Machine-learning estimates, not calculations

| formula | system | method | migration barrier [eV] |
|---|---|---|---|
| GaP | I_i diffusion, q=+3 | ML-predicted HSE06 | 1.81 |